Surrogate-model predictions

ZrO2 in P21/c, -1 state of vacancy-assisted I on O sites (with V_O), monoclinic | ML-estimated HSE06 | migration enthalpy: 3.21 eV
wurtzite AlN, Ar in interstitial configuration, q = 0 | ML-estimated HSE06 | kinetic barrier to long-range diffusion: 0.98 eV
ZrSiO4 in I41/amd, Hf migration by the interstitial mechanism, zircon-type, charge +4 | ML-predicted HSE06 | migration barrier: 1.18 eV
zinc-blende ZnTe, W in interstitial configuration in charge state +2 | ML-estimated r2SCAN | activation energy for migration: 1.13 eV